* Sr2Eu2ZnF10 [No. 139]: ML-r²SCAN ħω_p 0.66 eV
* Mg5Zr2Bi2 [No. 64]: ML-r²SCAN ħω_p 2.21 eV
* Dy2AuGa [No. 123]: ML-r²SCAN ħω_p 4.19 eV
* Eu2GaAsAu2 [R3m]: ML-r2SCAN, from the Fermi surface mean plasma energy ħω_p 2.33 eV